Estimates for ideal, clean interfaces

Compound & Method & Remark & Result \\
\hline
ScPt$_{3}$(111) [Pm$\bar{3}$m] grown on aluminum phosphate (0001) [P3$_{1}$21] & surrogate r²SCAN+rVV10 & this method failed a lab check: work of separation & work per unit area to separate the interface into two free surfaces 1.73 J/m^2 \\
magnesium(0001) [P6$_{3}$/mmc] grown on Ru$_{2}$B$_{3}$(10$\bar{1}$0) [P6$_{3}$/mmc] & surrogate r²SCAN+rVV10 & - & work per unit area to separate the interface into two free surfaces 2.92 J/m^2 \\
Fm-3m Pt(100) on P-3m1 MgCl2(0001) & surrogate r²SCAN+rVV10 & this method failed a lab check: work of separation & work per unit area to separate the interface into two free surfaces 0.32 J/m^2 \\
bismuth oxyselenide (101) [I4/mmm] grown on barium stannate (110) [Pm$\bar{3}$m] & surrogate r²SCAN+rVV10 & - & work per unit area to separate the interface into two free surfaces 0.59 J/m^2 \\
palladium monogermanide (011) [Pnma] grown on thallium(10$\bar{1}$0) [P6$_{3}$/mmc] & surrogate r²SCAN+rVV10 & - & work per unit area to separate the interface into two free surfaces 1.48 J/m^2 \\
vanadium(100) [Im$\bar{3}$m] grown on dititanium oxide (10$\bar{1}$0) [P$\bar{3}$m1] & surrogate r²SCAN+rVV10 & - & work per unit area to separate the interface into two free surfaces 4.53 J/m^2 \\
tungsten monoboride (112) [I4$_{1}$/amd] grown on zirconium dihydride (101) [I4/mmm] & surrogate r²SCAN+rVV10 & - & work per unit area to separate the interface into two free surfaces 2.93 J/m^2 \\
La$_{10}$Si$_{8}$O$_{3}$(10$\bar{1}$0) [P6/mmm] grown on TmTl(111) [Pm$\bar{3}$m] & surrogate r²SCAN+rVV10 & - & work per unit area to separate the interface into two free surfaces 1.9 J/m^2 \\
P-3m1 SnSe2(0001) on P-3m1 MgAl2C2(0001) & surrogate r²SCAN+rVV10 & - & work per unit area to separate the interface into two free surfaces 0.66 J/m^2 \\
P4/mmm BaNb4O6(001) on P6/mmm NbB2(10-11) & surrogate r²SCAN+rVV10 & - & work per unit area to separate the interface into two free surfaces 1.53 J/m^2 \\
barium(110) bonded to Sc-terminated scandium diboride (0001) & surrogate r²SCAN+rVV10 & this method has passed no lab check, and failed one on pairs that react & reversible work per unit area to separate the interface into two free surfaces 1.39 J/m^2 \\
Nb$_{3}$Te(110) [Pm$\bar{3}$n] grown on silicon(110) [Fd$\bar{3}$m] & surrogate r²SCAN+rVV10 & this method failed a lab check: work of separation & work per unit area to separate the interface into two free surfaces 4.77 J/m^2 \\
ruthenium(0001) bonded to TaN-terminated tungsten carbide-type tantalum nitride (10$\bar{1}$1) & surrogate r²SCAN+rVV10 & this method has passed no lab check, and failed one on pairs that react & reversible work per unit area to separate the interface into two free surfaces 4.13 J/m^2 \\
Zn(0001) on B-ended HfB2(0001) (aluminium diboride structure) & surrogate r²SCAN+rVV10 & this method has passed no lab check, and failed one on pairs that react & reversible work per unit area to separate the interface into two free surfaces 2.32 J/m^2 \\
YPd$_{3}$(110) [Pm$\bar{3}$m] grown on manganese phosphorus trisulfide (001) [C2/m] & surrogate r²SCAN+rVV10 & this method failed a lab check: work of separation & work per unit area to separate the interface into two free surfaces 1.33 J/m^2 \\
Pnna GeAsSe(001) on P21/c TaON(100) & surrogate r²SCAN+rVV10 & - & work per unit area to separate the interface into two free surfaces 0.33 J/m^2 \\